Approximate values from a learned model (not simulated directly):

We ran ML-r2SCAN with HSE06 band edges on the Dy<sub>Ca</sub> defect in β-CaB<sub>4</sub>O<sub>7</sub> (Δμ at the growth limit of lowest defect ΔH<sub>f</sub>) (remark: further charges may be stable) and found that its defect formation energy at mid-gap is 0.8 eV.
When the Cl<sub>O</sub> defect in hexagonal LaCO<sub>6</sub>N [#187] (Δμ at the growth limit of lowest defect ΔH<sub>f</sub>) is calculated with ML-r2SCAN with HSE06 band edges (remark: further charges may be stable), the defect formation energy at mid-gap is 2.6 eV.
We ran ML-r2SCAN with HSE06 band edges on the V<sub>O</sub> defect in orthorhombic TiAc<sub>2</sub>O<sub>5</sub> [#62] (Δμ at the growth limit of lowest defect ΔH<sub>f</sub>) (remark: further charges may be stable) and found that its defect formation energy at mid-gap is -1.9 eV.
We ran ML-r2SCAN with HSE06 band edges on substitutional Dy on the Cu site in orthorhombic CuNaS3Ti [Pnma, No. 62] (defect formation energy minimized over growth conditions) (remark: further charges may be stable) and found that its defect formation energy at mid-gap is 2.1 eV.
We ran ML-r2SCAN with HSE06 band edges on the Y<sub>Gd</sub> defect in orthorhombic Gd<sub>2</sub>CaO<sub>4</sub> [#63] (Δμ at the growth limit of lowest defect ΔH<sub>f</sub>) (remark: further charges may be stable) and found that its defect formation energy at mid-gap is 0.1 eV.
When the In<sub>Cd</sub> defect in monoclinic SnCdCu<sub>2</sub>Se<sub>3</sub>S [#8] (Δμ at the growth limit of lowest defect ΔH<sub>f</sub>) is calculated with ML-r2SCAN with HSE06 band edges (remark: further charges may be stable), the defect formation energy at mid-gap is 0.1 eV.
When the Al<sub>Si</sub> defect in tetragonal Mg<sub>3</sub>CaSiN<sub>4</sub> [#88] (Δμ at the growth limit of lowest defect ΔH<sub>f</sub>) is calculated with ML-r2SCAN with HSE06 band edges (remark: further charges may be stable), the defect formation energy at mid-gap is 0.3 eV.
When N on S's site in Ca4Ag4BAs3S12 [R3] is calculated with an ML model of the study of a defect (r2SCAN, against HSE06's band edges, with one trapped carrier's self-interaction removed) (remark: further charges may be stable), the E<sub>f</sub>(defect) at E<sub>F</sub> = (E<sub>V</sub> + E<sub>C</sub>)/2 for the most favorable chemical potentials is 2.8 eV.
We ran ML-r2SCAN with HSE06 band edges on Na on Sr's site in Sr2Si [Pnma] (in the growth that favours it most) (remark: further charges may be stable) and found that its defect formation energy at mid-gap is 0.5 eV.
When the Ti<sub>Ge</sub> defect in tetragonal CdCu<sub>2</sub>GeS<sub>4</sub> [#121] (Δμ at the growth limit of lowest defect ΔH<sub>f</sub>) is calculated with ML-r2SCAN with HSE06 band edges (remark: further charges may be stable), the defect formation energy at mid-gap is 0.5 eV.
When Ce on Ba's site in Ba3AlAs3 [Cmce] (in the growth that favours it most) is calculated with ML-r2SCAN+rVV10 with HSE06 band edges (remark: further charges may be stable), the defect formation energy at mid-gap is 0.4 eV.
When interstitial Th in IrAs2 [P21/c] is calculated with an ML model of the study of a defect (r2SCAN, against HSE06's band edges) (remark: further charges may be stable), the E<sub>f</sub>(defect) at E<sub>F</sub> = (E<sub>V</sub> + E<sub>C</sub>)/2 for the most favorable chemical potentials is 5.7 eV.
When the Be<sub>B</sub> defect in monoclinic Zn<sub>2</sub>BPN<sub>4</sub> [#7] is calculated with an ML model of the study of a defect (r2SCAN, against HSE06's band edges) (remark: further charges may be stable), the E<sub>f</sub>(defect) at E<sub>F</sub> = (E<sub>V</sub> + E<sub>C</sub>)/2 for the most favorable chemical potentials is -0.4 eV.
When the Ca<sub>i</sub> defect in monoclinic ordered Ta<sub>0.5</sub>Nb<sub>0.5</sub>O<sub>2</sub> [#12] is calculated with an ML model of the study of a defect (r2SCAN, against HSE06's band edges) (remark: further charges may be stable), the E<sub>f</sub>(defect) at E<sub>F</sub> = (E<sub>V</sub> + E<sub>C</sub>)/2 for the most favorable chemical potentials is 2.8 eV.
When P on S's site in As2S3 [P21/c] is calculated with an ML model of the study of a defect (r2SCAN+rVV10, against HSE06's band edges) (remark: further charges may be stable), the E<sub>f</sub>(defect) at E<sub>F</sub> = (E<sub>V</sub> + E<sub>C</sub>)/2 for the most favorable chemical potentials is 1.6 eV.
We ran ML-r2SCAN with HSE06 band edges on the C<sub>O</sub> defect in monoclinic TaRbO<sub>3</sub> [#12] (Δμ at the growth limit of lowest defect ΔH<sub>f</sub>) (remark: further charges may be stable) and found that its defect formation energy at mid-gap is 3.1 eV.
We ran ML-r2SCAN+rVV10 with HSE06 band edges on the Er<sub>Al</sub> defect in tetragonal SnAl<sub>2</sub>CaAs<sub>4</sub> [#121] (Δμ at the growth limit of lowest defect ΔH<sub>f</sub>) (remark: further charges may be stable) and found that its defect formation energy at mid-gap is 1.2 eV.
When the F<sub>Sb</sub> defect in monoclinic Bi<sub>3</sub>SbTe<sub>6</sub> [#8] (Δμ at the growth limit of lowest defect ΔH<sub>f</sub>) is calculated with ML-r2SCAN+rVV10 with HSE06 band edges (remark: further charges may be stable), the defect formation energy at mid-gap is 0.9 eV.
We ran ML-r2SCAN+rVV10 with HSE06 band edges on the Mg<sub>Sb</sub> defect in tetragonal MgSiSb<sub>2</sub> [#122] (Δμ at the growth limit of lowest defect ΔH<sub>f</sub>) (remark: further charges may be stable) and found that its defect formation energy at mid-gap is 2.3 eV.
We ran ML-r2SCAN with HSE06 band edges on the Se<sub>i</sub> defect in orthorhombic CaGeO<sub>3</sub> [#62] (Δμ at the growth limit of lowest defect ΔH<sub>f</sub>) (remark: further charges may be stable) and found that its defect formation energy at mid-gap is 7.0 eV.
We ran ML-r2SCAN with HSE06 band edges on the Br<sub>i</sub> defect in monoclinic C<sub>7</sub>H<sub>8</sub>BrNO<sub>2</sub>S [#14] (Δμ at the growth limit of lowest defect ΔH<sub>f</sub>) (remark: further charges may be stable) and found that its defect formation energy at mid-gap is 2.5 eV.
When the Sm<sub>Mo</sub> defect in rhombohedral MoSeO [#160] (Δμ at the growth limit of lowest defect ΔH<sub>f</sub>) is calculated with ML-r2SCAN+rVV10 with HSE06 band edges (remark: further charges may be stable), the defect formation energy at mid-gap is 3.9 eV.
We ran ML-r2SCAN with HSE06 band edges on the Ba<sub>i</sub> defect in triclinic MnBaP<sub>2</sub>O<sub>7</sub> [#2] (Δμ at the growth limit of lowest defect ΔH<sub>f</sub>) (remark: further charges may be stable) and found that its defect formation energy at mid-gap is 5.2 eV.
We ran ML-r2SCAN with HSE06 band edges on the Ge<sub>B</sub> defect in rhombohedral CaSiB<sub>2</sub>O<sub>6</sub> [#148] (Δμ at the growth limit of lowest defect ΔH<sub>f</sub>) (remark: further charges may be stable) and found that its defect formation energy at mid-gap is 2.1 eV.